Surrogate-model predictions

Pm-3m ScAl3(100) on R-3m CuAlO2(01-12) | ML-estimated r2SCAN+rVV10 (remark: this method failed a lab check: work of separation) | W_sep 1.66 J/m2
C2/m TaSb2(001) on P63mc MoN(11-20) | ML-estimated r2SCAN+rVV10 | W_sep 3.97 J/m2
film of YGe3(001) on YGa2(11-20) | ML-estimated r2SCAN+rVV10 | W_sep 2.04 J/m2
film of Mo(100) on WN(10-12) | ML-estimated r2SCAN+rVV10 | W_sep 4.9 J/m2
Fm-3m Rh(100) on P63mc KSnAs(10-10) | ML-estimated r2SCAN+rVV10 (remark: this method failed a lab check: work of separation) | W_sep 2.25 J/m2
I4/mcm Hf2Ge(112) on R-3m Ge4As2Te7(0001) | ML-estimated r2SCAN+rVV10 (remark: this method failed a lab check: work of separation) | W_sep 2.12 J/m2
film of Ni2In3(10-10) on Er2O2Se(0001) | ML-estimated r2SCAN+rVV10 (remark: this method failed a lab check: work of separation) | W_sep 0.96 J/m2
film of TiCoSb(110) on CaSe(100) | ML-estimated r2SCAN+rVV10 | W_sep 0.85 J/m2
film of Mo2C(010) on PbSb2O6(10-11) | ML-estimated r2SCAN+rVV10 (remark: this method failed a lab check: work of separation) | W_sep 2.98 J/m2
film of NdCd(110) on BaSiO3(001) | ML-estimated r2SCAN+rVV10 (remark: this method failed a lab check: work of separation) | W_sep 0.95 J/m2
film of Na(110) on Cu3Ge(100) | ML-estimated r2SCAN+rVV10 | W_sep 1.3 J/m2
film of α-W(110) on Ti5Te4(100) | ML-estimated r2SCAN+rVV10 | W_sep 1.63 J/m2